Calculated results with some random noise added

approximate HSE06 predicts that the Cl(O)-N(O) associate in corundum (Al2O3) has a (+1/0) thermodynamic transition level above the valence band edge of 2.72 eV.